Estimates for ideal, clean interfaces

[estimated r²SCAN+rVV10] fcc Pb(111) on a trigonal La2O3(01-11) substrate (remark: this method failed a lab check: work of separation): work of separation = 0.54 J/m²
[estimated r²SCAN+rVV10] fcc Cu(100) on a rhombohedral Bi2Te2Se(0001) substrate (remark: this method failed a lab check: work of separation): work of separation = 1.05 J/m²
[estimated r²SCAN+rVV10] tetragonal CuAl2(110) on a tetragonal AlInAs2(001) [zincblende (100)] substrate (remark: this method failed a lab check: work of separation): work of separation = 1.17 J/m²
[estimated r²SCAN+rVV10] Pm-3n Nb3Ge(100) on Pm-3m TiTc(110): work of separation = 4.28 J/m²
[estimated r²SCAN+rVV10] hexagonal Mo2GaC(0001) on a L12 VIr3(110) substrate: work of separation = 5.96 J/m²
[estimated r²SCAN+rVV10] orthorhombic Ta5B6(010) on a cubic KBr(110) substrate (remark: this method failed a lab check: work of separation): work of separation = 0.58 J/m²
[estimated r²SCAN+rVV10] Ni(111) on PdCoO2(01−12) (delafossite structure) (remark: this method has passed no lab check, and failed one on pairs that react): work of separation = 2.67 J/m²
[estimated r²SCAN+rVV10] Pu2C3-type Y2C3(100) on a cubic Cu3Au(100) substrate: work of separation = 2.43 J/m²